Neural-network predictions for known or invented materials

bilayer KCTeO3F3
functional: ML-r2SCAN+rVV10
remark: this method failed a lab check
work of separation: 0.241 J/m²

two-layer HfNBr slab
functional: ML-r2SCAN+rVV10
remark: this method failed a lab check
work of separation: 0.254 J/m²

two-layer B2S2O9 slab
functional: ML-r2SCAN+rVV10
remark: this method failed a lab check
work of separation: 0.239 J/m²

two-layer YCl3 slab
functional: ML-r2SCAN+rVV10
remark: this method failed a lab check
work of separation: 0.149 J/m²